# Output of a DFT surrogate (not calculations)

At the ML-HSE06+SOC level, InAs/In0.1875Al0.6875Ga0.125As0.125Sb0.875, pseudomorphic on Al0.5625Ga0.4375Sb(001) (remark: this method failed a lab check) shows an electron barrier from the first layer into the second layer of 1.41 eV.